MnSnTe2 in I212121, Sn on Te's site, in the growth that favours it most; ML-r²SCAN+rVV10 with HSE06 band edges (remark: further charges may be stable); formation energy ΔEf with the Fermi level at the center of the bandgap: 1.60 eV
Ir (001) bonded to LaInO3 (001); ML-r²SCAN+rVV10 with HSE06 band edges; ΦBn: 1.80 eV